Estimates, from a fitted model

# ML-estimated band gap [electron volts]; ML-estimated total thermal conductivity [W/(cm K)]; ML-estimated Debye temperature [kelvins]; ML-estimated atomic volume [Å³]; ML-estimated high-frequency dielectric constant
La0.95Bi0.05Br2.27I0.73 | 3.76, 0.0060, 160, 33, 4.5
AlSi4AgO10 | 5.56, 0.021, 470, 13.9, 2.4
Al6Se7 | 2.45, 0.054, 240, 24, 6.2
SrMn2In2O8 | 1.97, 0.026, 450, 11.5, 5.3
Pnn2 Ba2SnIrO6 | 0.83, 0.027, 350, 14.2, 6.5
Si0.2H1.8 | 10.21, 0.032, 220, 11.6, 2.2
Ga12Co2Ge3C13 | 1.79, 0.08, 550, 12.7, 9
Cs4Hg0.96Cu0.04Se4HO0.5 | 1.55, 0.0036, 110, 35, 4.2